Values estimated by a neural network for known or invented materials (not simulated directly).

* amorphous Ti50W23Nb15Si12 oxide: ML-DFT (r2SCAN) (remark: a learned potential made the glass) static relative permittivity 17
* glassy GeSeS (atomic ratio Ge:Se:S = 46:24:30): ML-DFT (r2SCAN) (remark: a learned potential made the glass) static relative permittivity 16
* glassy AlTeSe (atomic ratio Al:Te:Se = 37:9:54): ML-DFT (r2SCAN) (remark: a learned potential made the glass) static relative permittivity 10
* glassy Zn–In–Ge–Ga–O (17 at.% Zn, 9.5 at.% In, 9.5 at.% Ge, 5.4 at.% Ga and 58.5 at.% O): ML-DFT (r2SCAN) (remark: a learned potential made the glass) static relative permittivity 12
* amorphous Sn65As35 oxide: ML-DFT (r2SCAN) (remark: a learned potential made the glass) static relative permittivity 13
* glassy Ta–Y–Lu–O (20.6 at.% Ta, 8.6 at.% Y, 2.5 at.% Lu and 68.3 at.% O): ML-DFT (r2SCAN) (remark: a learned potential made the glass) static relative permittivity 18
* glassy Si–Mg–Ti–O (25 at.% Si, 7.1 at.% Mg, 3.6 at.% Ti and 64.3 at.% O): ML-DFT (r2SCAN) (remark: a learned potential made the glass) static relative permittivity 5.8
* amorphous Si52Nb33Ta15 oxide: ML-DFT (r2SCAN) (remark: a learned potential made the glass) static relative permittivity 9
* amorphous Ta70Si30 oxynitride with 48% N: ML-DFT (r2SCAN) (remark: a learned potential made the glass) static relative permittivity 18
* glassy GeSeS (atomic ratio Ge:Se:S = 42:45:13): ML-DFT (r2SCAN) (remark: a learned potential made the glass) static relative permittivity 14
* amorphous Cu71Ba19Al10 oxynitride with 63% N: ML-DFT (r2SCAN) (remark: a learned potential made the glass) static relative permittivity 15
* glassy GeSbTeS (atomic ratio Ge:Sb:Te:S = 13:8:8:71): ML-DFT (r2SCAN) (remark: a learned potential made the glass) static relative permittivity 9
* amorphous In31Hf29Zn27Ga13 oxide: ML-DFT (r2SCAN) (remark: a learned potential made the glass) static relative permittivity 16
* amorphous S32Ge10Te58: ML-DFT (r2SCAN) (remark: a learned potential made the glass) static relative permittivity 22
* glassy Si–Mg–O–N (34.7 at.% Si, 6.6 at.% Mg, 24.1 at.% O and 34.6 at.% N): ML-DFT (r2SCAN) (remark: a learned potential made the glass) static relative permittivity 8
* amorphous Ti60Zr21Al19 oxide: ML-DFT (r2SCAN) (remark: a learned potential made the glass) static relative permittivity 24